formula  symmetry  method  predicted band-gap energy [eV]
Sr4Mg16S15O5  P-1  ML-hybrid DFT (HSE06)  4.12